Estimated by a model fitted to DFT

Task: estimate the surrogate hybrid DFT (HSE06) result for a pair made of a Mn-on-Mo substitution and a Ti-on-Mo substitution in 2H-MoS<sub>2</sub>.
Answer: E<sub>bind</sub> (n-type limit, E<sub>F</sub> = E<sub>c</sub>, positive if bound) -0.56 eV

Q: What does estimated hybrid DFT (HSE06) give for a pair made of a Mg-on-Zr substitution and an Y-on-Zr substitution in m-ZrO<sub>2</sub> (remark: shallow levels aren't counted)?
A: The (3−/1−) CTL above the VBM is 1.7 eV.

Task: estimate the surrogate hybrid DFT (HSE06) result for a pair made of a La-on-Hf substitution and a Ni-on-Hf substitution in baddeleyite-type HfO<sub>2</sub>.
Answer: E<sub>bind</sub> (n-type limit, E<sub>F</sub> = E<sub>c</sub>, positive if bound) -0.19 eV

Q: What does ML-hybrid DFT (HSE06) give for a pair made of a substitutional As dopant and a substitutional Lu dopant in diamond (C)?
A: The E<sub>bind</sub> (As<sub>C</sub><sup>1+</sup> + Lu<sub>C</sub><sup>0</sup> -> (As<sub>C</sub>-Lu<sub>C</sub>)<sup>1+</sup>, positive if bound) is 0.55 eV.

Task: estimate the ML-hybrid DFT (HSE06) result for a pair made of a C-on-Hf substitution and a Cu-on-Hf substitution in monoclinic ordered Hf<sub>0.5</sub>Zr<sub>0.5</sub>O<sub>2</sub> in Pc (long-range-ordered alloy) (remark: shallow levels aren't counted).
Answer: (2−/1−) CTL above the VBM 1.94 eV

Q: What does estimated hybrid DFT (HSE06) give for a pair made of a Hf-on-Cu substitution and a Li-on-Cu substitution in cubic copper oxide Cu<sub>2</sub>O in Pn-3m (remark: shallow levels aren't counted)?
A: The acceptor ionization energy (1−/0) is 1.99 eV.

Q: What does ML-predicted hybrid DFT (HSE06) give for Lu on Ga's site next to O on As's site in zinc-blende GaAs in F-43m?
A: The E<sub>bind</sub> (Lu<sub>Ga</sub><sup>0</sup> + O<sub>As</sub><sup>1-</sup> -> (Lu<sub>Ga</sub>-O<sub>As</sub>)<sup>1-</sup>, positive if bound) is 1.06 eV.

Task: estimate the ML-predicted hybrid DFT (HSE06) result for a pair made of a Mg-on-Ga substitution and a Nb-on-Ga substitution in gallium nitride GaN.
Answer: E<sub>bind</sub> (Mg<sub>Ga</sub><sup>1-</sup> + Nb<sub>Ga</sub><sup>1+</sup> -> (Mg<sub>Ga</sub>-Nb<sub>Ga</sub>)<sup>0</sup>, positive if bound) 0.63 eV